Surrogate-model predictions for known or invented materials:

crystal & symmetry & case & method & remark & result \\
\hline
a-Ni72Mo15Si13 & - & - & ML-r²SCAN & a learned potential made the glass & formation energy relative to the pure elements -0.09 eV atom⁻¹ \\
amorphous Fe35B40Co15Cr10 & - & - & ML-r²SCAN & a learned potential made the glass; the modulus is about 15% above a fully relaxed glass's & modulus of elasticity in tension 221 GPa \\
monolayer antimonene on Pd(111) & - & - & ML-r2SCAN+rVV10 with HSE06 band edges & this method failed a lab check & Φ_Bn 1.01 eV \\
C22H26O6S & Amm2 & - & ML-r2SCAN+rVV10 & - & estimated VBM–CBM gap 3.39 eV \\
VCoSi/GaSb(110) metal-semiconductor junction & - & - & ML-r²SCAN & - & specific interfacial energy 1.68 J/m^2 \\
SbPdIn & I4/m & - & ML-r²SCAN & - & G 18.8 GPa \\
CrPd9Ge2 & P4/mmm & (113) surface & an ML model of the study of adsorption in HSE06+D4 (starting from r2SCAN's structures) & - & oxygen adsorption energy E_ads at the HSE06-D4 level 0.12 eV \\
ScRh/AlN(000-1) metal-semiconductor junction & - & - & ML-r2SCAN with HSE06 band edges & this method failed a lab check & Φ_Bn 2.50 eV \\